Surrogate-model predictions

Calculations on a film of orthorhombic IrGe (011) on monoclinic MoO₂ (100) with ML-predicted r2SCAN+rVV10 yield a work per unit area to separate the interface into two free surfaces of 1.17 J/m². Calculations on Pm-3m LiTl(100) on Pbcn Mo2C(111) with ML-predicted r2SCAN+rVV10 yield a work per unit area to separate the interface into two free surfaces of 2.53 J/m². Calculations on a film of delafossite PtCoO₂ (0001) on hexagonal Zn (101̄0) with ML-predicted r2SCAN+rVV10 yield a work per unit area to separate the interface into two free surfaces of 4.65 J/m². With ML-predicted r2SCAN+rVV10, we obtain for a film of tetragonal LaOBr (001) on orthorhombic SrHfO₃ (010) a work per unit area to separate the interface into two free surfaces of 0.52 J/m². Calculations on P-6m2 WC(11-20) on P6/mmm SrAg5(0001) with ML-predicted r2SCAN+rVV10 yield a work per unit area to separate the interface into two free surfaces of 2.89 J/m². With ML-predicted r2SCAN+rVV10, we obtain for a film of cubic LaCd (110) on tetragonal TlInSe₂ (110) (remark: this method failed a lab check: work of separation) a work per unit area to separate the interface into two free surfaces of 1.86 J/m². Calculations on Pb(111) on TaN-ended TaN(10−11) (tungsten carbide structure) with ML-predicted r2SCAN+rVV10 (remark: this method has passed no lab check, and failed one on pairs that react) yield a reversible work per unit area to separate the interface into two free surfaces of 1.64 J/m². Calculations on a film of fcc Ag (110) on orthorhombic FeAl₆ (001) with ML-predicted r2SCAN+rVV10 yield a work per unit area to separate the interface into two free surfaces of 2.34 J/m². With ML-predicted r2SCAN+rVV10, we obtain for P4/mmm CoPt(100) on Cmcm Al2TiO5(011) (remark: this method failed a lab check: work of separation) a work per unit area to separate the interface into two free surfaces of 0.99 J/m². With ML-predicted r2SCAN+rVV10, we obtain for Cmc21 Rb2Se3(010) on R-3m RbLaO2(10-14) a work per unit area to separate the interface into two free surfaces of 0.5 J/m². Calculations on a film of trigonal La₂O₃ (0001) on orthorhombic GdAlO₃ (110) with ML-predicted r2SCAN+rVV10 yield a work per unit area to separate the interface into two free surfaces of 1.47 J/m². Calculations on Im-3m Ir3Ge7(100) on Pca21 PtGeSe(010) with ML-predicted r2SCAN+rVV10 (remark: this method failed a lab check: work of separation) yield a work per unit area to separate the interface into two free surfaces of 1.43 J/m². Calculations on a film of orthorhombic Ta₅B₆ (010) on cubic GeTe (100) with ML-predicted r2SCAN+rVV10 (remark: this method failed a lab check: work of separation) yield a work per unit area to separate the interface into two free surfaces of 1.74 J/m². With ML-predicted r2SCAN+rVV10, we obtain for a film of L12 ScRh₃ (111) on C15 LuIr₂ (111) a work per unit area to separate the interface into two free surfaces of 4.48 J/m². Calculations on a film of cubic PtAl (100) on cubic Ag₂O (100) with ML-predicted r2SCAN+rVV10 (remark: this method failed a lab check: work of separation) yield a work per unit area to separate the interface into two free surfaces of 3.17 J/m². With ML-predicted r2SCAN+rVV10, we obtain for a film of monoclinic Sc₂Si₂O₇ (110) on rhombohedral YOF (0001) a work per unit area to separate the interface into two free surfaces of 1.05 J/m².